Estimates, from a fitted model

# ML-estimated index n; ML-estimated band-gap energy [electron volts]
CrH2O4 = 1.86 2.55
GeC = 2.77 2.58
Mn₂H₆PtN₂Cl₆ = 1.83 2.76
cubic Mn₂Se₃H₈N₂O₁₂ (P2₁3) = 1.70 3.69
Ge₀.₀₅Sn₀.₉₅S = 3.78 1.14
FBr = 1.87 2.71
CsAsO₂ = 1.72 4.01
BeAlSiO₅K = 1.61 7.47
Cs₂H₂SO₅ = 1.52 6.81
AlLiGeSe₄ = 2.42 2.58
Rh₄AlLiO₈ = 2.60 2.07
TlMnRb₄Cl₉ = 1.70 1.91
ZrP₂H₄O₉ = 1.63 6.35
KH2AsS4 = 1.98 3.01
Tl₁.₁₉Rb₀.₈₁Cu₂S₃O₁₂ = 1.72 2.57
GaSnAsSe = 3.49 0.74
tetragonal ZnH₄NCl₃ (P4/mmm) = 1.63 5.82
Pd₀.₄₀₅Zn₀.₃₃₆Ba₀.₂₃₃₁Sr₀.₀₂₅₉F₂ = 1.56 3.19
TmBr₃ = 1.86 5.11
Ca₂Rb₂Se₃O₁₂ = 1.58 4.78
In₂Ba₃As₄ = 3.42 0.85
BrFeO = 2.38 2.30
YK₃PBr₉ = 1.84 3.09
Pb₃Tl₇MnCl₂₁ = 2.04 2.46
PrBiO3 = 2.35 2.70
triclinic Li₂NiH₄Se₂O₁₀ (P1̄) = 1.64 4.19
Bi2Sb3H3O2F20 = 1.55 4.45
CoH₄Ca₂Cl₂O₄ = 1.67 3.66
CoRbI₃ = 2.03 2.15
BiZn₄GdP₄O₁₇ = 1.79 4.38
Y₄Si₂AgClO₁₀ = 1.86 4.67
GeSb₂Zn = 3.72 0.54